ML estimates for known or invented materials (not first-principles results):

Calculations on NaSn4 (I41/a) with ML-r2SCAN meta-GGA yield a N(EF) of 0.395 per eV per atom. Calculations on NbLaTa2Ge2 (P4mm) with ML-r2SCAN meta-GGA yield a N(EF) of 0.364 per eV per atom. Calculations on ordered Hf0.2Ti0.8Fe (P4/mmm) with ML-r2SCAN meta-GGA yield a N(EF) of 0.186 per eV per atom. With ML-r2SCAN meta-GGA, we obtain for La2IrPd3Sn4 (P-4m2) a N(EF) of 0.595 per eV per atom. With ML-r2SCAN meta-GGA, we obtain for YSc5Al6 (Cm) a N(EF) of 0.528 per eV per atom. Calculations on Sc5HfIr6 (P3) with ML-r2SCAN meta-GGA yield a N(EF) of 0.349 per eV per atom. With ML-r2SCAN+rVV10, we obtain for Ta2SbSe6 (C2/m) a N(EF) of 0.315 per eV per atom. With ML-r2SCAN meta-GGA, we obtain for Sr5Ca2Sc (Pbam) a N(EF) of 0.95 per eV per atom. With ML-r2SCAN meta-GGA, we obtain for Ba3In4 (R-3) a N(EF) of 0.628 per eV per atom. With ML-r2SCAN meta-GGA, we obtain for SrCo2Ga3 (Cmcm) a N(EF) of 0.442 per eV per atom. Calculations on SrRu2Sn2B (P4/mmm) with ML-r2SCAN meta-GGA yield a N(EF) of 0.314 per eV per atom. Calculations on Pd2S (Pnma) with ML-r2SCAN meta-GGA yield a N(EF) of 0.506 per eV per atom. Calculations on SrPr5Mg2Cu2Sn3 (C2) with ML-r2SCAN meta-GGA yield a N(EF) of 0.569 per eV per atom. With ML-r2SCAN meta-GGA, we obtain for MgCo2Ir (P4/mmm) a N(EF) of 0.541 per eV per atom. Calculations on Sr14LaZn14Rh23 (Pmm2) with ML-r2SCAN meta-GGA yield a N(EF) of 0.454 per eV per atom. With ML-r2SCAN meta-GGA, we obtain for YNi2Ga3 (Cmcm) a N(EF) of 0.413 per eV per atom. With ML-r2SCAN meta-GGA, we obtain for Sc2CoGaC (P4/mmm) a N(EF) of 0.483 per eV per atom. Calculations on Hf2ZrZnN (Cmcm) with ML-r2SCAN meta-GGA yield a N(EF) of 0.610 per eV per atom. Calculations on SrEuSi4Ru4 (I4/mmm) with ML-r2SCAN meta-GGA yield a N(EF) of 0.530 per eV per atom. With ML-r2SCAN meta-GGA, we obtain for CaAs4Ga6 (P-6m2) a N(EF) of 0.127 per eV per atom. With ML-r2SCAN meta-GGA, we obtain for BaPdPtSn (R3m) a N(EF) of 0.544 per eV per atom. Calculations on MgGa5 (Cmmm) with ML-r2SCAN meta-GGA yield a N(EF) of 0.343 per eV per atom. Calculations on HfZn7Si6Mo9 (P31m) with ML-r2SCAN meta-GGA yield a N(EF) of 0.368 per eV per atom. Calculations on Ti4CuC2 (Cmcm) with ML-r2SCAN meta-GGA yield a N(EF) of 0.505 per eV per atom.